Formula & Theory & Remark & Hole barrier from InAs$_{0.6875}$P$_{0.3125}$ into Al$_{0.375}$Ga$_{0.625}$Sb [eV] \\
\hline
InP$_{0.3125}$As$_{0.6875}$–Ga$_{0.625}$Al$_{0.375}$Sb heterointerface, strained to InP (001) & ML-HSE06 + SOC & this method failed a lab check & -0.7 \\